Machine-learning estimates, not calculations

formula; symmetry; case; functional; remark; result
β-Ga₂O₃; -; Si diffusing interstitially, neutral charge state; surrogate r2SCAN meta-GGA; -; migration barrier 0.66 eV
InGaZnO₄; P2/m, no. 10; defect pair of an Ag-on-In substitution and a Sr-on-Zn substitution, ordered arrangement of the alloy atoms; ML-estimated HSE06 hybrid DFT; -; pairing energy for Ag_In⁻² + Sr_Zn⁰ → (Ag_In-Sr_Zn)⁻² (energy cost of separating the pair) 0.16 eV
zinc-blende GaP; F-43m; Cu on Ga's site next to Sb on Ga's site; surrogate HSE06 hybrid DFT; -; pairing energy for Cu_Ga⁻² + Sb_Ga⁺² → (Cu_Ga-Sb_Ga)⁰ (energy cost of separating the pair) 1.37 eV
monoclinic HfO₂; P2₁/c, no. 14; defect pair of a C interstitial defect and a Li interstitial defect; ML-HSE06 hybrid DFT; -; pairing energy for Cᵢ⁻³ + Liᵢ⁰ → (Cᵢ-Liᵢ)⁻³ (energy cost of separating the pair) 1.5 eV
wurtzite AlN; P63mc; Cd on Al's site next to Sn on Al's site; ML-HSE06 hybrid DFT; -; pairing energy for Cd_Al⁰ + Sn_Al⁺¹ → (Cd_Al-Sn_Al)⁺¹ (energy cost of separating the pair) 0.09 eV
theta-Al2O3; C2/m; C on Al's site next to Ti on Al's site; estimated HSE06 hybrid DFT; shallow levels aren't counted; (-1/-2) charge transition level above the VBM 5.7 eV
cubic Y2O3; Ia-3; W on Y's site next to a vacancy of O; ML-predicted HSE06 hybrid DFT; shallow levels aren't counted; (+5/+4) charge transition level above the VBM 1.65 eV
diamond cubic Si; Fd-3m; I on Si's site next to Ni on Si's site; estimated HSE06 hybrid DFT; -; pairing energy for neutral defects (energy cost of separating the pair) 1.8 eV
2H-MoS2; P63/mmc; Cl on S's site next to I on S's site; ML-predicted HSE06 hybrid DFT; -; pairing energy for Cl_S⁰ + I_S⁺¹ → (Cl_S-I_S)⁺¹ (energy cost of separating the pair) 0.01 eV
C; Fd3̄m, no. 227; defect pair of a substitutional Bi dopant and a Cr interstitial defect; estimated HSE06 hybrid DFT; -; pairing energy for Fermi level at the conduction band minimum (energy cost of separating the pair) 1.83 eV
ZB InP; -; defect pair of an As-on-In substitution and a N interstitial defect; estimated HSE06 hybrid DFT; -; pairing energy for As_In⁰ + Nᵢ⁻¹ → (As_In-Nᵢ)⁻¹ (energy cost of separating the pair) 0.8 eV
quartz (SiO₂); P3₂21, no. 154; defect pair of an O-on-Si antisite and the Si vacancy; ML-estimated HSE06 hybrid DFT; shallow levels aren't counted; (-1/-2) charge transition level below the CBM 3.62 eV